Surrogate-model predictions

* diamond (C), V_C-Au_C pair: estimated HSE06 binding energy of the complex for (Au_C–V_C)⁻⁴ formed from Au_C⁻² + V_C⁻² (> 0 is attractive) 5.91 eV
* 4H-SiC, V_Si-Sr_Si pair: ML-estimated HSE06 binding energy of the complex for (Sr_Si–V_Si)⁻³ formed from Sr_Si⁻² + V_Si⁻¹ (> 0 is attractive) 0.45 eV
* InP, B_In-As_In pair: ML-estimated HSE06 binding energy of the complex for n-type limit, EF = Ec (> 0 is attractive) 0.13 eV
* HfO2 (Pca21), Cd on Hf's site next to P on Hf's site: estimated HSE06 binding energy of the complex for neutral defects (> 0 is attractive) 4.2 eV